Estimates for ideal, clean interfaces

Fm-3m YSb(100) on P63mc BeO(10-10) was studied in surrogate r2SCAN+rVV10 (remark: this method failed a lab check: work of separation), where its work of interfacial separation equals 1.13 J/m2. Rh(110)/NaYS₂(0001) was studied in surrogate r2SCAN+rVV10 (remark: this method failed a lab check: work of separation), where its work of interfacial separation equals 0.96 J/m2. Within surrogate r2SCAN+rVV10, ScAs(100)/HfB₁₂(100) is found to have a work of interfacial separation of 2.37 J/m2. Within surrogate r2SCAN+rVV10, P4/mbm Nb3B2(100) on I4/m Ta4N5(100) is found to have a work of interfacial separation of 3.23 J/m2. hexagonal Co(0001)/BaSnF₆(112̄0) was studied in surrogate r2SCAN+rVV10 (remark: this method failed a lab check: work of separation), where its work of interfacial separation equals 0.37 J/m2. MoB₂(101̄1)/V₃Sn(100) was studied in surrogate r2SCAN+rVV10, where its work of interfacial separation equals 4.47 J/m2. hexagonal Co(101̄0)/Co₂Si(001) was studied in surrogate r2SCAN+rVV10, where its work of interfacial separation equals 3.89 J/m2. Within surrogate r2SCAN+rVV10, Ag(110)/VH₂(111) is found to have a work of interfacial separation of 1.55 J/m2. Within surrogate r2SCAN+rVV10, HfMo₂(100)/Na₂O(110) (remark: this method failed a lab check: work of separation) is found to have a work of interfacial separation of 2.33 J/m2. CdTe(111)B/K₂S(111) was studied in surrogate r2SCAN+rVV10, where its work of interfacial separation equals 0.67 J/m2. MoSe₂(0001)/AlGa₃N₄(010) [wurtzite (11-20)] was studied in surrogate r2SCAN+rVV10, where its work of interfacial separation equals 0.39 J/m2. ThN(100)/Bi₂SiO₅(100) was studied in surrogate r2SCAN+rVV10 (remark: this method failed a lab check: work of separation), where its work of interfacial separation equals 3.57 J/m2.